Machine-learning estimates, not calculations

## LuN(100) on SrO(100)
surrogate r²SCAN+rVV10 results
interfacial work of separation: 0.55 J m⁻²

## Ni3Sn4(100) on HoHg(100)
surrogate r²SCAN+rVV10 results
interfacial work of separation: 3.21 J m⁻²

## TiAl(110) on CaMg2Bi2(0001)
surrogate r²SCAN+rVV10 results
remark: this method failed a lab check: work of separation
interfacial work of separation: 1.4 J m⁻²

## TiAl3(101) on TiB(101)
surrogate r²SCAN+rVV10 results
interfacial work of separation: 4.03 J m⁻²

## BaSrTi2O6(110) [perovskite (100)] on Cu2ZnGeSe4(001)
surrogate r²SCAN+rVV10 results
interfacial work of separation: 0.92 J m⁻²

## LaCu2(10-10) on AlInP2(100) [zincblende (110)]
surrogate r²SCAN+rVV10 results
remark: this method failed a lab check: work of separation
interfacial work of separation: 1.99 J m⁻²

## AlB2-type YSi2(10-10) on LiPd(10-11)
surrogate r²SCAN+rVV10 results
interfacial work of separation: 2.48 J m⁻²

## Pd7Se2(001) on PdSi(011)
surrogate r²SCAN+rVV10 results
interfacial work of separation: 2.9 J m⁻²

## VB2(10-11) on TaO2(100)
surrogate r²SCAN+rVV10 results
interfacial work of separation: 1.38 J m⁻²

## Pt(001) on Sr-ended SrZrO3(010) (orthorhombic perovskite structure)
surrogate r²SCAN+rVV10 results
remark: this method failed a lab check: a work of adhesion's change between two substrates
interfacial work of separation: 1.52 J m⁻²

## YIr2(111) on Ni2B(110)
surrogate r²SCAN+rVV10 results
interfacial work of separation: 3.92 J m⁻²

## RbI(100) on CaCN2(01-12)
surrogate r²SCAN+rVV10 results
interfacial work of separation: 0.26 J m⁻²